Estimated by a model fitted to DFT

compound & theory & remark & ideal work of separation [J m⁻²] \\
\hline
Fm-3m LaMg3(110) on Ia-3 Y2O3(110) & estimated r2SCAN+rVV10 & this method failed a lab check: work of separation & 1.33 \\
pyrite CoS$_{2}$(100)/rhombohedral La$_{2}$GeI$_{2}$(0001) & estimated r2SCAN+rVV10 & this method failed a lab check: work of separation & 0.33 \\
cubic Laves phase ZrW$_{2}$(110)/hexagonal K$_{3}$Sb(0001) & estimated r2SCAN+rVV10 & this method failed a lab check: work of separation & 1.16 \\